compound	space group	method	F_vib(100 K) [meV atom⁻¹]
La3YMg4Ga4Se16	I-4	ML-r2SCAN+rVV10	22.9
hexagonal PdIn8O8	P-62m	ML-r2SCAN	46.8
tetragonal CaMgS2	P4/mmm	ML-r2SCAN	35.1
Ruddlesden-Popper Sr3Fe2O7	-	ML-r2SCAN+U	51.3
monoclinic Al2NSeF	C2/m	ML-r2SCAN	65.2
orthorhombic RbDyCdTe3	Cmcm	ML-r2SCAN+rVV10	6.2
rhombohedral Ba2EuAsO6	R-3	ML-r2SCAN	52.0
monoclinic Ac2SiO5	P2_1/c	ML-r2SCAN	64.9